# Values estimated by a neural network for possibly hypothetical materials (not simulated directly)

Within ML-r²SCAN with HSE06 band edges, ZrGa2 on ZnS(110) (remark: this method failed a lab check) is found to have a Schottky barrier to the conduction band of 1.20 eV.
a RhGa/GaN(0001) stack was studied in ML-r²SCAN with HSE06 band edges (remark: this method failed a lab check), where its Schottky barrier to the conduction band equals 0.91 eV.
NiB on N-terminated diamond(001) was studied in ML-r²SCAN with HSE06 band edges (remark: this method failed a lab check), where its Schottky barrier to the conduction band equals 3.29 eV.
Ti2Ga on AlAs(001) was studied in ML-r²SCAN with HSE06 band edges (remark: this method failed a lab check), where its Schottky barrier to the conduction band equals 0.76 eV.